Neural-network predictions for real and hypothetical materials.

Sr4Ta2O9 in #165, beryllium in an interstitial position; an ML model of the study of a defect (r2SCAN, against HSE06's band edges) (remark: further charges may be stable); defect's formation energy in mid-gap, under the growth that favours it: -0.4 eV
ZnS in #160, hydrogen in an interstitial position, in the growth that favours it most; ML-r2SCAN with HSE06 band edges (remark: further charges may be stable); formation energy with Fermi level in mid gap: 2.2 eV
SrSiN2 in Pbca, Ga on Si's site; an ML model of the study of a defect (r2SCAN, against HSE06's band edges, with one trapped carrier's self-interaction removed) (remark: further charges may be stable); defect's formation energy in mid-gap, under the growth that favours it: 0.3 eV
ZnIn2SnO6 in #146, copper-on-tin substitution; an ML model of the study of a defect (r2SCAN, against HSE06's band edges) (remark: further charges may be stable); defect's formation energy in mid-gap, under the growth that favours it: 2.0 eV
AgCuZnGeS4 in #82, silver vacancy, in the growth that favours it most; ML-r2SCAN+rVV10 with HSE06 band edges (remark: further charges may be stable); formation energy with Fermi level in mid gap: 0.2 eV
Cu2ZnSiSe2S2 in C2, Au on Zn's site, in the growth that favours it most; ML-r2SCAN with HSE06 band edges (remark: further charges may be stable); formation energy with Fermi level in mid gap: 0.3 eV
ScIn3C3 in #194, indium vacancy, in the growth that favours it most; ML-r2SCAN with HSE06 band edges (remark: further charges may be stable); formation energy with Fermi level in mid gap: 2.3 eV
Mg2CdZn2Te5 in #119, iodine-on-tellurium substitution, in the growth that favours it most; ML-r2SCAN+rVV10 with HSE06 band edges (remark: further charges may be stable); formation energy with Fermi level in mid gap: 0.4 eV
MgF2 in #62, fluorine self-interstitial, in the growth that favours it most; ML-r2SCAN with HSE06 band edges (remark: further charges may be stable); formation energy with Fermi level in mid gap: 1.2 eV
Cd2TeSe in P-4m2, interstitial Te, in the growth that favours it most; ML-r2SCAN+rVV10 with HSE06 band edges (remark: further charges may be stable); formation energy with Fermi level in mid gap: 1.7 eV
OsAl2 in #139, osmium vacancy, in the growth that favours it most; ML-r2SCAN with HSE06 band edges (remark: further charges may be stable); formation energy with Fermi level in mid gap: 1.9 eV
Mg2PN3 in C2/m, P on Mg's site, in the growth that favours it most; ML-r2SCAN with HSE06 band edges (remark: further charges may be stable); formation energy with Fermi level in mid gap: 3.5 eV
M'-GdTaO4, tantalum vacancy, in the growth that favours it most; ML-r2SCAN with HSE06 band edges (remark: further charges may be stable); formation energy with Fermi level in mid gap: 4.6 eV
Ga4C2OS in I-4, B on C's site, in the growth that favours it most; ML-r2SCAN with HSE06 band edges (remark: further charges may be stable); formation energy with Fermi level in mid gap: 2.0 eV
Mg2GeO4 in #227, gadolinium-on-magnesium substitution, in the growth that favours it most; ML-r2SCAN with HSE06 band edges (remark: further charges may be stable); formation energy with Fermi level in mid gap: 1.0 eV
KBaGdWO6 in #216, hydrogen in an interstitial position, in the growth that favours it most; ML-r2SCAN with HSE06 band edges (remark: further charges may be stable); formation energy with Fermi level in mid gap: 0.3 eV